At 300 K, Hf6Sb23 has an ML-estimated volume per atom of 26.0 Å³ per atom. Just to confirm, the room-temperature ML-estimated mean atomic volume of NaCa₄(BN₂)₃ (No. 229) is 13.56 Å³. At ambient conditions the ML-estimated volume per atom of Cu₀.₉₃Ni₀.₀₇Rh₂S₄ (No. 227) is 16.47 Å³. Figure 3. Structure of Mn₂Cu₃SbO₆, whose ML-estimated volume per atom is 12.6 Å³/atom.